compound	theory	remark	result
AgIn₅Se₈(001)/ZrCoBi(100) heterostructure, coincidence cell 3	ML-r2SCAN+rVV10 with HSE06 band edges	-	valence-band offset (AgIn₅Se₈ minus ZrCoBi) -0.48 eV
AlAs0.25P0.75/In0.25Al0.25Ga0.5As0.0625P0.9375 on GaAs(001)	ML-HSE06+SOC	this method failed a lab check	valence-band offset (AlAs₀.₂₅P₀.₇₅ minus In₀.₂₅Al₀.₂₅Ga₀.₅As₀.₀₆₂₅P₀.₉₃₇₅) -0.28 eV